Estimated by a model fitted to DFT

estimated DFT-HSE06 predicts that the (O_i + Hf_Ga) complex in gallium(III) nitride (remark: shallow levels aren't counted) has a (+/−) thermodynamic transition level above the valence band edge of 2.08 eV. ML-predicted DFT-HSE06 gives interstitial Co next to interstitial Cu in zinc-blende GaP [F-43m] (remark: shallow levels aren't counted) a (2+/0) thermodynamic transition level above the valence band edge of 1.41 eV. ML-predicted DFT-HSE06 predicts that the (Mo_Y + I_O) complex in C-type yttrium(III) oxide (remark: shallow levels aren't counted) has a (2−/3−) thermodynamic transition level above the valence band edge of 5.61 eV. surrogate DFT-r2SCAN gives W migration by the vacancy mechanism in TiC [Fm-3m] (rock-salt, on Ti's site, paired with a vacancy of Ti) a migration barrier of 5.52 eV. surrogate DFT-HSE06 gives In on Zr's site next to a vacancy of Si in ZrSiO4 [I41/amd] (remark: shallow levels aren't counted) a (+/0) thermodynamic transition level above the valence band edge of 0.46 eV. ML-predicted DFT-HSE06 gives the (Ti_Si + N_Si) complex in 4H-carborundum [#186] an Eb (isolated defects minus complex) for Fermi level at the valence band maximum of 0.32 eV. ML-estimated DFT-HSE06 predicts that the (H_i + Re_C) complex in cubic diamond (carbon) (remark: shallow levels aren't counted) has a (2+/+) thermodynamic transition level above the valence band edge of 2.32 eV. ML-DFT-HSE06 gives interstitial Na next to interstitial Na in diamond cubic Si [Fd-3m] an Eb (isolated defects minus complex) for Fermi level at the conduction band minimum of -0.03 eV.